Machine-learning estimates, not calculations

1. monoclinic HfO2 in P21/c, vacancy of O next to interstitial Mn: estimated HSE06 hybrid DFT binding energy (positive = bound) for V_{O}^• + Mn_{i}^× -> (V_{O}–Mn_{i})^• 1.3 eV
2. diamond cubic Si in Fd-3m, As on Si's site next to Lu on Si's site: ML-estimated HSE06 hybrid DFT binding energy (positive = bound) for As_{Si}^• + Lu_{Si}′ -> (As_{Si}–Lu_{Si})^× 0.95 eV
3. TiO2 in P4_2/mnm, no. 136, O-vacancy-assisted migration of O-site I, rutile, triply positive: estimated HSE06 hybrid DFT migration barrier 2.05 eV
4. hexagonal BN, Nb_{B}–V_{N}: ML-estimated HSE06 hybrid DFT (remark: shallow levels aren't counted) acceptor ionization energy (0/-1) 4.02 eV